Mg3TiVN5 (space group P21) | ML-r²SCAN, without spin-orbit coupling, over all directions | conduction-band effective mass: 2.2 m₀
amorphous Sb29S57Te14 | ML-r²SCAN+rVV10 (remark: a learned potential made the glass) | ΔEf: -0.1 eV per atom
film of Ag (111) on zinc blende-type SiC (110) | ML-r²SCAN+rVV10 with HSE06 band edges | n-type barrier height: 0.6 eV
Ag2ScTaO5 (space group Pnma) | ML-r2SCAN | estimated bandgap energy: 2.0 eV
Sc2(CO3)3 (space group I213), migration of the Sc vacancy, ion charge: 2, path: the easiest | ML-r²SCAN on a learned potential's paths | migration energy: 1.8 eV
In4As3Si4O17 (space group P-1) | ML-HSE06 | electronic contribution to the dielectric constant: 3.5
PbGeO3/AgSbO3 on LaAlO3(001) | an ML model of a dielectric-dependent hybrid with spin–orbit coupling (remark: this method failed a lab check) | conduction band step from PbGeO3 to AgSbO3: -0.1 eV
Si0.8125Ge0.1875/In0.625Al0.375As on In0.0625Al0.375Ga0.5625As(001) | ML-HSE06 with spin–orbit coupling (remark: this method failed a lab check) | valence band step from In0.625Al0.375As to Si0.8125Ge0.1875: 0.0 eV